Calculated results with some random noise added

Compound	Symmetry	System	Functional	Remark	Result
silicon	-	nearest-neighbour configuration of the Zn-on-Si substitution and B occupying one Si site	approximate HSE06	-	binding energy (positive if they attract) (B_Si(-1) + Zn_Si(+1) → B_Si–Zn_Si(0)) 0.45 eV
cassiterite (SnO2)	-	In on Sn's site next to Zn on Sn's site	approximate HSE06	the host may rearrange around In_Sn–Zn_Sn(0)	binding energy (positive if they attract) (between neutral defects) 1.03 eV
θ-Al2O3	-	magnesium in place of one aluminum atom paired with interstitial hydrogen	approximate HSE06	-	binding energy associated with Mg_Al(-1) + H_i(-1) → Mg_Al–H_i(-2) -0.4 eV
wurtzite GaN	-	Fe on Ga's site next to In on Ga's site	approximate HSE06	-	binding energy (positive if they attract) (Fe_Ga(-1) + In_Ga(0) → Fe_Ga–In_Ga(-1)) 0.04 eV
cubic Y2O3	-	Ca substituting for Y directly beside the Ge-on-Y substitution	approximate HSE06	the host may rearrange around Ca_Y(+1)	binding energy with the Fermi level at the host's own trapped hole's level 0.75 eV
HfZrO4	Pc	Mg_Hf-Ta_Hf pair, an ordered alloy	approximate HSE06	-	reaction energy gain for Mg_Hf(-2) + Ta_Hf(0) → Mg_Hf–Ta_Hf(-2) 0.29 eV
orthorhombic Si2N2O	-	fluorine atom occupying an oxygen site beside a boron atom occupying a silicon site	approximate HSE06	-	energy gain upon B_Si(-1) + F_O(+1) → B_Si–F_O(0) 2.83 eV
β-Ga2O3	C2/m	nearest-neighbor pair of sulfur substituting for oxygen and iron at a gallium site	approximate HSE06	-	binding energy (positive if they attract) (Fe_Ga(0) + S_O(+2) → Fe_Ga–S_O(+2)) 0.54 eV
zinc-blende GaAs	-	Si substituting for Ga beside Cu replacing a Ga atom	approximate HSE06	-	binding energy for all-neutral constituents 1.32 eV
ferroelectric orthorhombic HfO2	-	N_O-H_i pair	approximate HSE06	-	complex binding energy for total charge 0 1.04 eV
zircon-type ZrSiO4	-	Al-on-Si substitution and N occupying one O site on neighbouring sites	approximate HSE06	-	binding energy of the complex formed via Al_Si(-1) + N_O(-1) → Al_Si–N_O(-2) -0.95 eV
wurtzite AlN	-	vacant Al site with one S atom in place of a host N atom as its nearest neighbour	approximate HSE06	S_N–v_Al can rearrange into a lower defect; v_Al can rearrange into a lower defect	energy released by the reaction S_N(+1) + v_Al(0) → S_N–v_Al(+1) 2.23 eV
rhombohedral LaAlO3	R-3c	first-neighbour pair formed by Si substituting for Al and Si at a site normally held by Al	approximate HSE06	-	association energy for Si_Al(+1) + Si_Al(+1) → Si_Al–Si_Al(+2) -0.24 eV
monoclinic ZrO2	-	Sc_Zr substitution beside calcium substituting for zirconium	approximate HSE06	the host may rearrange around Ca_Zr–Sc_Zr(0); the host may rearrange around Ca_Zr(0)	binding energy for all-neutral constituents 0.48 eV
bixbyite In2O3	-	O_i defect immediately neighbouring one O atom in an interstitial position	approximate HSE06	-	complex binding energy with E_F at the conduction band's bottom 0.01 eV
3C-SiC	F-43m	vacancy of C next to a vacancy of C	approximate HSE06	-	binding energy for v_C(0) + v_C(0) → v_C–v_C(0) 1.78 eV
α-quartz SiO2	-	one S atom in place of a host O atom and a vacancy left by a missing O atom on neighbouring sites	approximate HSE06	-	binding energy (positive if they attract) (S_O(0) + v_O(-1) → S_O–v_O(-1)) 0.38 eV
β-Si3N4	-	complex of a vacancy on the Si site and an O interstitial	approximate HSE06	v_Si–O_i(-1) can rearrange into a lower defect; v_Si–O_i can rearrange into a lower defect; v_Si can rearrange into a lower defect	defect-pair binding energy for v_Si(-1) + O_i(0) → v_Si–O_i(-1) 2.45 eV
germanium	-	nearest-neighbour pair of Si on the Ge sublattice and the C_Ge substitutional defect	approximate HSE06	-	energy gain upon C_Ge(0) + Si_Ge(0) → C_Ge–Si_Ge(0) 0.19 eV
zinc-blende ZnTe	-	H at an interstitial site in the first coordination shell of Cl substituting for Te	approximate HSE06	-	stabilization energy of the pair in Cl_Te(+1) + H_i(+1) → Cl_Te–H_i(+2) -0.52 eV
crystalline InGaZnO4, with Ga and Zn ordered in rows	-	substitutional W on the In site directly beside Li substituting for Zn	approximate HSE06	-	binding energy of the pair in charge state 0 0.37 eV
diamond	-	Mg_C substitutional defect and Sn at a site normally held by C on neighbouring sites	approximate HSE06	-	binding energy (positive if they attract) (Mg_C(0) + Sn_C(0) → Mg_C–Sn_C(0)) 5.18 eV
cubic Sc2O3	Ia-3	N atom occupying an O site paired with Si in place of one Sc atom	approximate HSE06	-	binding energy (attraction positive) for N_O(-1) + Si_Sc(+1) → N_O–Si_Sc(0) 0.76 eV
alpha-quartz GeO2	P3121	first-neighbour pair formed by Si substituting for Ge and substitutional Si on the Ge site	approximate HSE06	-	fixed-charge binding energy for Si_Ge(0) + Si_Ge(0) → Si_Ge–Si_Ge(0) 0.26 eV
cubic GaP	-	one Cd atom in place of a host Ga atom as a nearest neighbour of substitutional Si on the Ga site	approximate HSE06	-	binding energy (Fermi level at the conduction band's bottom) 0.6 eV
wurtzite BeO	-	one H atom in an interstitial position adjacent to a vacancy on the O sublattice	approximate HSE06	-	neutral binding energy 3.18 eV
MgO	Fm-3m	nearest-neighbour configuration of the Ga-on-Mg substitution and the Ga-on-Mg substitution	approximate HSE06	-	Fermi-level-dependent binding energy at the conduction band's bottom -0.17 eV
rutile TiO2	P42/mnm	Ga atom occupying a Ti site beside Al on the Ti site	approximate HSE06	sensitive to the host's soft mode	binding energy (positive if they attract) (Al_Ti(+1) + Ga_Ti(-1) → Al_Ti–Ga_Ti(0)) 0.67 eV